Surrogate-model predictions

- Pm-3m RuAl(110) on I4/mmm La2O2Te(103): surrogate r²SCAN+rVV10 (remark: this method failed a lab check: work of separation) work of separation 1.48 J/m²
- Im-3m Mo(100) on P63/mmc Nd(0001): surrogate r²SCAN+rVV10 work of separation 3.36 J/m²
- Si(110) deposited on RbErS₂(0001): surrogate r²SCAN+rVV10 work of separation 0.27 J/m²
- P4/mbm Hf3Si2(100) on P63mc CdSe(11-20): surrogate r²SCAN+rVV10 (remark: this method failed a lab check: work of separation) work of separation 2.24 J/m²
- Os(10-10) deposited on Zr(10-10): surrogate r²SCAN+rVV10 work of separation 5.69 J/m²
- InGaN₂(100) [wurtzite (11-20)] deposited on In₄Se₃(100): surrogate r²SCAN+rVV10 work of separation 1.53 J/m²
- Zr₂InN(0001) deposited on ScB₂(0001): surrogate r²SCAN+rVV10 work of separation 8.32 J/m²
- KNbO₃(100) deposited on K₂HgO₂(001): surrogate r²SCAN+rVV10 work of separation 0.39 J/m²
- R-3 YI3(0001) on Fm-3m Ar(111): surrogate r²SCAN+rVV10 work of separation 0.13 J/m²
- Li₂SiO₃(100) (lithium metasilicate type)–Ba(110) interface: surrogate r²SCAN+rVV10 (remark: this method failed a lab check: a work of adhesion's change between two substrates) work of separation 0.36 J/m²
- TaAs(103) deposited on TiSi₂(021) [Cmcm]: surrogate r²SCAN+rVV10 work of separation 2.79 J/m²
- P4/mbm RbAlF4(001) on Cmcm MgTi2O5(110): surrogate r²SCAN+rVV10 work of separation 0.26 J/m²
- YCu₅(0001) deposited on Na₂Te(111): surrogate r²SCAN+rVV10 (remark: this method failed a lab check: work of separation) work of separation 0.95 J/m²
- MgPd(111) deposited on ScPt₃(100): surrogate r²SCAN+rVV10 work of separation 3.4 J/m²
- VIr₃(100) deposited on MnPt(001): surrogate r²SCAN+rVV10 work of separation 5.26 J/m²
- SrSe(100) deposited on NaBr(100): surrogate r²SCAN+rVV10 work of separation 0.25 J/m²